Surrogate-model predictions

Pmn21 WTe2(001) on Ibam SiSe2(010) by ML-predicted r2SCAN+rVV10 (remark: this method failed a lab check: work of separation) => work of separation 0.21 J/m²